crystal  symmetry  theory  mean interband ε″ (800–2500 nm)
Y$_{3}$Nb$_{2}$TaN$_{6}$  C2/m  ML-r2SCAN meta-GGA  36.1
Sc$_{2}$MgAg$_{4}$Zn  R$\bar{3}$m  ML-r2SCAN meta-GGA  30.1
GaTi3H2  P63/mmc  ML-r2SCAN meta-GGA  32.0
YAgGa$_{6}$  P4/mmm  ML-r2SCAN meta-GGA  52.4
CaLa$_{3}$AsPd$_{3}$  Amm2  ML-r2SCAN meta-GGA  24.1
CaCo$_{2}$Ga$_{3}$  Cmcm  ML-r2SCAN meta-GGA  36.0
SbGe$_{2}$P  Pm  ML-r2SCAN+rVV10  13.1
ZrSiCoGe2  I-4m2  ML-r2SCAN meta-GGA  35.0